ML estimates for possibly hypothetical materials (not simulated directly)

Q: What does ML-r2SCAN with hybrid band edges give for P$_{0.7}$Sm$_{0.3}$O$_{2.2}$/1L molybdenum disulfide (remark: a learned potential made the glass; this method failed a lab check; 4f levels left out)?
A: The electron barrier is 3.3 eV.

Q: What does ML-DFT-r2SCAN give for a neutral Ti vacancy in Hf5Ti3N (P63/mcm) (Ti-rich)?
A: The formation energy is 2.4 eV.

Task: estimate the ML-r2SCAN+rVV10 with HSE06 band edges result for a film of cubic rubidium calcium fluoride (100) on cubic gallium nitride (110).
Answer: valence offset (film less substrate) -4.0 eV

Q: What does ML-DFT-r2SCAN give for monoclinic SrCuInP₂ (strontium copper indium phosphide) (C2/m)?
A: The hole mass is 0.5 m_e.

Q: What does ML-DD-RSH-CAM give for the point defect S$_\text{Zn}$ in hexagonal ZnS (zinc monosulfide) (P6$_{3}$mc) (remark: further charges may be stable)?
A: The transition level above valence band (0/-1) is 2.5 eV.

Q: What does ML-r2SCAN with HSE06 band edges give for Ru2P on GaN(0001) (remark: this method failed a lab check)?
A: The electron barrier is 0.9 eV.

Task: estimate the ML-DFT-r2SCAN result for rhombohedral BaSrPCl (R3m) (remark: without LO-TO splitting).
Answer: highest zone-center phonon frequency 232 cm⁻¹

Task: estimate the ML-DFT-r2SCAN result for non-crystalline 57SiO$_{2}$-23MgO-20TiO$_{2}$ (mol%) (remark: a learned potential made the glass).
Answer: predicted gap with tail states 3.1 eV

Task: estimate the ML-r2SCAN with HSE06 band edges result for Ba on Y's site in Y3Cu3Sb4 (I-43d) (in the growth that favours it most) (remark: further charges may be stable).
Answer: formation energy with Fermi level in mid gap 1.1 eV

Task: estimate the ML-r2SCAN+rVV10 result for rhombohedral MgGe$_{3}$Se$_{6}$ (R3).
Answer: bulk modulus 38 GPa

Q: What does an ML model of a learned potential give for non-crystalline Si$_{24}$Ge$_{16}$Te$_{60}$?
A: The density is 4.5 g/cm³.

Q: What does ML-DFT-r2SCAN give for Zn10Ge2Ir3Pd3 (I4mm)?
A: The resistivity at 300 K is 23 μΩ cm.

Q: What does ML-DFT-r2SCAN give for orthorhombic CoPdSn$_{2}$Te$_{2}$ (Pca2$_{1}$)?
A: The bulk modulus is 86 GPa.

Q: What does ML-r2SCAN+rVV10 with HSE06 band edges give for the aluminum(110)/1L platinum disulfide junction (remark: this method failed a lab check)?
A: The electron barrier is 1.0 eV.

Q: What does ML-DFT-r2SCAN give for trigonal AgCu$_{3}$Se$_{2}$ (P-3m1)?
A: The bulk modulus is 38 GPa.

Q: What does ML-r2SCAN+rVV10 with HSE06 band edges give for the point defect v$_\text{Rb}$ in triclinic Rb$_{4}$Dy$_{2}$(Sb$_{2}$Te$_{6}$)$_{3}$ (P-1) (remark: further charges may be stable; 4f levels left out)?
A: The transition level above valence band (0/-1) is 0.0 eV.

Task: estimate the ML-DFT-HSE06 result for tetragonal Co$_{2}$TlZnIn$_{4}$ (P4$_{2}$/m).
Answer: predicted band gap 0.0 eV

Q: What does ML-r2SCAN+rVV10 with HSE06 band edges give for a film of cubic MgSe$_{2}$(110) on hexagonal BaAgSb(0001)?
A: The valence offset (film less substrate) is -2.2 eV.

Q: What does ML-DFT-HSE06 give for cubic CdCr$_{2}$O$_{4}$ (cadmium dichromium tetraoxide) (Fd-3m)?
A: The electronic permittivity is 4.5.

Task: estimate the ML-DFT-r2SCAN result for Sr3Zn6Si4TeO20 (C2/m).
Answer: mean electron effective mass 0.5 electron masses

Q: What does ML-r2SCAN+rVV10 with HSE06 band edges give for P63/mmc Re(10-10) on Ia-3 Lu2O3(110) (remark: this method failed a lab check)?
A: The electron barrier is 1.8 eV.

Q: What does ML-r2SCAN+rVV10 give for rhombohedral Sr$_{3}$PbTe$_{4}$ (R-3m)?
A: The formation energy is -1.6 eV per atom.

Q: What does an ML model of a dielectric-dependent hybrid + spin-orbit coupling give for a barium titanate/lanthanum scandate heterostructure on PbSn$_{0.5}$Ti$_{0.5}$O$_{3}$(001) (remark: this method failed a lab check)?
A: The electron barrier from the first layer into the second is 2.8 eV.

Q: What does ML-r2SCAN+D3 give for non-crystalline As$_{27}$Ga$_{18}$Se$_{55}$ (remark: a learned potential made the glass)?
A: The predicted gap without tail states is 1.6 eV.